Machine-learning estimates for known or invented materials

## RbIr2As2 (I4/mmm)
ML-DFT (r2SCAN) results
E_form: -0.5 eV per atom

## Tb3MgN (P21)
ML-DFT (r2SCAN) results
remark: 4f levels left out
estimated electronic band gap: 0.0 eV

## AgCdInS₃ (Cm)
ML-hybrid DFT (HSE06) results
electronic contribution to the dielectric constant: 5.6

## CdMg₂Te₅Zn₂ (I4̄m2), substitutional N impurity at the Te site (N_Te)
ML-r2SCAN+rVV10 with HSE06 band edges results
remark: further charges may be stable
transition level ε(0/-) measured from the VBM: 0.1 eV

## β-silicon nitride-type Si₃N₄(101̄0)–CuZn(110) interface
ML-r2SCAN+rVV10 results
remark: this method failed a lab check
work of interfacial separation per unit area: 1.9 J/m²

## Cu2SiO4 (I41/amd), interstitial O
an ML model of the study of a defect (r2SCAN, against HSE06's band edges) results
remark: further charges may be stable
ΔE_f of the defect at midgap under optimal growth conditions for its formation: 2.8 eV

## a-Mg₀.₃₆Ta₀.₃₁Si₀.₂₆Al₀.₀₇O₀.₈₈N₀.₅₈₇
ML-hybrid DFT (HSE06) results
remark: a learned potential made the glass
estimated E_gap (incl. tail states): 3.6 eV

## Tl3GdO3 (C2/m)
ML-r2SCAN+rVV10 results
E_form: -1.8 eV per atom